A machine-learned model estimated all of the following values to approximate the stated functional; they are not calculations or measurements. Some random noise has been added.

With exchange and correlation described by ML-estimated HSE06, the stepwise interstitial binding energy for the Hf_i defect attached to a vacancy whose nearest neighbours include three As in silicon (remark: all defects neutral) is 2.3 eV.
This section concerns the first-neighbour pair formed by the Ru interstitial and Pt substituting for Si in SiGe, whose neutral-state binding energy in ML-estimated HSE06 is about 1.8 eV.
The ML-estimated HSE06 value of the pair binding energy (neutral charge states, negative if unbound) for a defect pair in SiGe, ordered as zinc blende (the real alloy is random) with one N atom in an interstitial position next to the Sr-on-Ge substitution is about 2.7 eV.
Question: For the Ag/Si(110) interface with Zn substituting for Si (remark: an idealized interface), what is the interface segregation energy (referenced to the dopant inside the semiconductor, negative if the best interface site attracts it) in ML-estimated r2SCAN? Answer: about -1.5 eV.
Estimated interfacial work of separation (both surfaces relaxed, impurity retained by the one that binds it more strongly) for C54-type TiSi2(111) covered first with B impurities at 1.0e15 cm⁻² and then with Ce(111) (remark: this method has passed no lab check, and failed one on pairs that react) (ML-estimated r2SCAN+rVV10): 3.0 J/m².
For a system consisting of Lu on SiGe(110) with a single Hf interstitial at the interface (remark: an idealized interface), the ML-estimated r2SCAN segregation energy (energy change on moving the dopant from inside the semiconductor to its most stable interface site) is -2.1 eV.
Here the work of separation after relaxation for the Al3Sc(111)/NbB(010) (CrB structure) stack with a sheet density of 4.8e14 O atoms per cm² between the layers (remark: this method has passed no lab check, and failed one on pairs that react) is given by ML-estimated r2SCAN+rVV10 as 3.23 J/m².
The value we adopt for the ML-estimated HSE06 neutral-pair binding energy (positive when the pair is more stable than its separate neutral parts) of H at a site normally held by O and H substituting for O in adjacent positions in the wurtzite ZnO lattice is about -0.1 eV.
With the ML-estimated r2SCAN functional, the segregation energy (final minus initial energy as the dopant leaves the semiconductor interior for the best interface site) for one Sc atom in an interstitial position located at the Si(001)/ScNi2Ga boundary (remark: an idealized interface) works out to -2.20 eV.
As for the W_Ge substitutional defect immediately neighbouring an interstitial Ni atom in quartz-type GeO2, the defect binding energy (pair and separate parts all uncharged, positive means bound) with ML-estimated HSE06 comes out at 3.2 eV.
According to ML-estimated r2SCAN, the solute segregation energy (energy with the dopant at its preferred interface site less that with it in the semiconductor) for interstitial Nb at the boundary between Si(001) and a film of PtGe2 (remark: an idealized interface) equals about -1.78 eV.
Going by ML-estimated r2SCAN, the relaxed separation energy per unit area for Rh(111) bonded to α-silicon nitride-type Si3N4(0001) with 7.7 atoms of Cl per square nanometre in between (remark: not checked against measurements) should be 0.1 J/m².
Method: ML-estimated r2SCAN; property: relaxed adhesion energy (work per area to split the interface, minimized over which surface keeps the impurity); structure: Pt(111)/ZnO(11-20) (wurtzite structure) with 9.2 atoms/nm² of O between film and substrate (remark: not checked against measurements); value: about 0.4 J/m².
For one As atom in place of a host Si atom at the boundary between Si(111) and a film of MoAl5 (remark: an idealized interface), ML-estimated r2SCAN gives the interfacial dopant segregation energy as -0.4 eV.
